Rough figures, taken from calculations and perturbed at random

At the approximate hybrid DFT (HSE06) level, N incorporated on the O sublattice complexed with C incorporated on the O sublattice in alpha-quartz SiO2 [P3_221] shows an ε(+/0) − E_v of 3.15 eV.
At the approximate hybrid DFT (HSE06) level, Ge on La's site next to Y on La's site in hexagonal La2O3 [P-3m1] (remark: Ge_La–Y_La(-1) has rearranged away from the named sites; the host may rearrange around Ge_La–Y_La(-1)) shows an ε(+/-) − E_v of 4.23 eV.
At the approximate hybrid DFT (HSE06) level, Y incorporated on the Hf sublattice complexed with Ba incorporated on the Hf sublattice in monoclinic HfO2 [P2_1/c] (remark: the host may rearrange around Ba_Hf–Y_Hf(+2); Ba_Hf–Y_Hf(0) has rearranged away from the named sites; the host may rearrange around Ba_Hf–Y_Hf(0)) shows an ε(2+/0) − E_v of 0.07 eV.
At the approximate hybrid DFT (HSE06) level, Sr incorporated on the La sublattice complexed with N incorporated on the O sublattice in rhombohedral LaAlO3 [R-3c] (remark: the host may rearrange around N_O–Sr_La(+1)) shows an ε(2+/+) − E_v of 1.35 eV.
According to approximate hybrid DFT (HSE06), N on O's site next to N on O's site in β-Ga2O3 [C2/m] has an ε(0/2-) − E_v of 3.57 eV.
At the approximate hybrid DFT (HSE06) level, Ge incorporated on the Y sublattice in bixbyite Y2O3 (remark: some electrons of Ge_Y(-2) may be the host's own; some electrons of Ge_Y(-3) may be the host's own) shows an ε(2-/3-) − E_v of 5.66 eV.
According to approximate hybrid DFT (HSE06), an interstitial Cr atom complexed with substitutional In in diamond cubic Si [Fd-3m] has an ε(+/0) − E_v of 0.21 eV.
At the approximate hybrid DFT (HSE06) level, Si incorporated on the Al sublattice complexed with La incorporated on the Al sublattice in α-Al2O3 [R-3c] shows an ε(3+/2+) − E_v of -0.08 eV.
According to approximate hybrid DFT (HSE06), a vacancy complexed with substitutional S in C [Fd-3m] has an ε(0/-) − E_v of 3.56 eV.
At the approximate hybrid DFT (HSE06) level, Y incorporated on the Al sublattice complexed with Be incorporated on the Al sublattice in wurtzite AlN shows an ε(0/-) − E_v of 1.2 eV.
According to approximate hybrid DFT (HSE06), a vacant Ga site complexed with Ca incorporated on the Ga sublattice in wurtzite GaN (remark: Ca_Ga–v_Ga(+1) can rearrange into a lower defect; the host may rearrange around Ca_Ga–v_Ga(+1); the host may rearrange around Ca_Ga–v_Ga(0); Ca_Ga–v_Ga can rearrange into a lower defect) has an ε(+/0) − E_v of 0.96 eV.
At the approximate hybrid DFT (HSE06) level, an interstitial N atom complexed with a C antisite on the Si site in 4H-SiC (remark: C_Si–N_i(+2) can rearrange into a lower defect; the host may rearrange around C_Si–N_i(+2); C_Si–N_i(+1) can rearrange into a lower defect; the host may rearrange around C_Si–N_i(+1); C_Si–N_i can rearrange into a lower defect) shows an ε(2+/+) − E_v of 0.84 eV.
At the approximate hybrid DFT (HSE06) level, a vacant Be site complexed with a vacant Be site in wurtzite BeO (remark: v_Be–v_Be(+1) can rearrange into a lower defect; the host may rearrange around v_Be–v_Be(+1); v_Be–v_Be can rearrange into a lower defect) shows an ε(+/0) − E_v of 1.19 eV.
At the approximate hybrid DFT (HSE06) level, Sr incorporated on the Zr sublattice complexed with La incorporated on the Zr sublattice in baddeleyite (ZrO2) (remark: the host may rearrange around La_Zr–Sr_Zr(0); the host may rearrange around La_Zr–Sr_Zr(-1)) shows an ε(0/-) − E_v of 0.71 eV.
According to approximate hybrid DFT (HSE06), W incorporated on the Hf sublattice complexed with N incorporated on the O sublattice in ordered Hf0.5Zr0.5O2 [Pc] (alloy in an ordered configuration) (remark: a level of N_O–W_Hf may be missing) has an ε(3+/+) − E_v of 1.06 eV.
At the approximate hybrid DFT (HSE06) level, Mg on Zn's site next to interstitial F in InGaZnO4 [P2/m] (an ordered alloy) (remark: Mg_Zn–F_i(+1) can rearrange into a lower defect; Mg_Zn–F_i can rearrange into a lower defect; the host may rearrange around Mg_Zn–F_i(+1)) shows an ε(2+/+) − E_v of 0.33 eV.